Estimated by a model fitted to DFT

1. P6$_3$/mmc Cr$_2$AlC(0001) on a P6$_3$/mmc Re(10-11) substrate: estimated r2SCAN+rVV10 work of separation (WoS) 6.36 J m-2